Q: What does ML-r2SCAN+rVV10 with HSE06 band edges give for the P6₃/mmc erbium(101̄0)/I4/mmm Ba₂ZrS₄(001) contact, fit 2 (remark: this method failed a lab check; 4f levels left out)?
A: The E_c − E_F at the interface is -1.03 eV.

Q: What does ML-r2SCAN with HSE06 band edges give for Nb on Pb's site in PbS [Fm-3m] (remark: further charges may be stable)?
A: The ε(0/-) − E_v is 0.90 eV.

Task: estimate the ML-HSEsol result for CoZr7(CO3)16 [P-1].
Answer: formation energy from the elements -2.06 eV atom⁻¹

Q: What does ML-r2SCAN+rVV10 give for Ca3InAs3 [Cmce]?
A: The electron effective mass is 0.47 m_e.

Task: estimate the ML-r2SCAN+rVV10 result for HfBa₃S₅ [I4/mcm, tetragonal] (at a temperature of 300 K).
Answer: isotope-pure lattice thermal conductivity (LTC) 0.78 W m⁻¹ K⁻¹

Task: estimate the ML-RPBE result for a (011̄8)-oriented surface of PuNp₃Na₄S₈ [R3̄m, rhombohedral].
Answer: CO adsorption energy (RPBE) -0.46 eV

Q: What does ML-HSE06 give for GaZn₅Rh₆ [Cmmm, orthorhombic]?
A: The predicted E_g is 0.00 eV.

Q: What does ML-r2SCAN+rVV10 with HSE06 band edges give for Fm3̄m lithium fluoride (100) on top of Pnma yttrium orthoaluminate (100)?
A: The valence band offset of the film with respect to the substrate is -2.57 eV.

Task: estimate the ML-r2SCAN+rVV10 result for a (110)-oriented surface of WMgTi₂ [Fm3̄m, cubic].
Answer: γ_surf 2.04 J/m^2

Q: What does ML-r2SCAN+rVV10 give for Si₀.₅₆Zr₀.₂₉Al₀.₁₅O₀.₇₇N₀.₇₇ glass (remark: a learned potential made the glass)?
A: The modulus of elasticity in tension is 152 GPa.

Task: estimate the ML-r2SCAN result for MgRb₂Br₄ [C2/c, monoclinic].
Answer: ion-clamped dielectric constant (r²SCAN) 2.71

Task: estimate the ML-r2SCAN result for a dilute Au impurity in Ir [I4/mmm, tetragonal].
Answer: solution enthalpy referenced to the pure solute element 1.55 eV